Approximate values from a learned model for real and hypothetical materials

ML-DFT-HSE06 run on Cl4Cs2F5LaV2 (space group P-1, no. 2) finished: predicted Eg (direct) = 4.08 eV
ML-DFT-HSE06 run on NbO4Sc (space group P2/c, no. 13) finished: predicted Eg (direct) = 5.27 eV
ML-r2SCAN+U run on CsMnCrF6 (space group Imma) finished: predicted Eg (direct) = 2.39 eV
ML-DFT-HSE06 run on C28H18Sr2Ta4O16S2 (space group P-1, no. 2) finished: predicted Eg (direct) = 3.38 eV
ML-DFT-r2SCAN run on Ga5InN6 (space group P3m1, no. 156) finished: predicted Eg (direct) = 1.43 eV
ML-DFT-HSE06 run on HRb2SbZn (space group P21/m, no. 11) finished: predicted Eg (direct) = 2.30 eV
ML-DFT-HSE06 run on BiS6ScSn (space group P-31c, no. 163) finished: predicted Eg (direct) = 1.19 eV
ML-r2SCAN+U run on BaCo2O6Sn (space group P-1, no. 2) finished: predicted Eg (direct) = 2.41 eV
ML-DFT-HSE06 run on AlO6PrSrTi (space group P21/m, no. 11) (remark: 4f levels left out) finished: predicted Eg (direct) = 4.50 eV
ML-DFT-HSE06 run on Ba7F44Pa4W (space group P1, no. 1) finished: predicted Eg (direct) = 2.60 eV
ML-DFT-HSE06 run on CaCr2Se4 (space group I-43m, no. 217) finished: predicted Eg (direct) = 1.54 eV
ML-DFT-HSE06 run on Er4F18K3Rb3 (space group P-3m1, no. 164) (remark: 4f levels left out) finished: predicted Eg (direct) = 8.74 eV
ML-HSE06+D3 run on K9Li3N4 (space group P63/mmc) finished: predicted Eg (direct) = 1.27 eV
ML-DFT-HSE06 run on Ag2Ca14H12O6Zn (space group C2/c, no. 15) finished: predicted Eg (direct) = 1.53 eV
ML-r2SCAN+rVV10 run on Ce3Rb6S4Sb3Te8 (space group Cc, no. 9) finished: predicted Eg (direct) = 0.64 eV
ML-r2SCAN+rVV10 run on Ca2Cl5Rb (space group Immm, no. 71) finished: predicted Eg (direct) = 5.35 eV